Approximate values from a learned model for real and hypothetical materials (not calculations):

Tl<sub>2</sub>I<sub>3</sub>O<sub>9</sub> (space group P-1, #2) | ML-r2SCAN and HSE06 | ε<sub>∞</sub> 4.05
InSc<sub>3</sub>Te<sub>6</sub> (space group R3, #146) | ML-DFT (r2SCAN) | ε<sub>elec</sub> from r2SCAN 12.9